Surrogate-model predictions

alpha-Al2O3 (space group R-3c), La_Al-K_i pair by ML-predicted HSE06 (remark: shallow levels aren't counted) -> ε(+3/+2) referenced to the valence band edge 0.08 eV
polar orthorhombic HfO2, Zr atom occupying a Hf site paired with a Cu atom at an interstitial site by ML-estimated HSE06 (remark: shallow levels aren't counted) -> thermodynamic +2/+1 level above the valence band 2.28 eV
wurtzite BeO, one Mo atom in place of a host Be atom as a nearest neighbour of an interstitial H atom by ML-predicted HSE06 (remark: shallow levels aren't counted) -> transition level above valence band (+1/0) 4.99 eV
2H-WS2 (space group P63/mmc), single Sc atom replacing W directly beside Cu occupying one W site by ML-HSE06 (remark: shallow levels aren't counted) -> thermodynamic 0/-1 level above the valence band 0.07 eV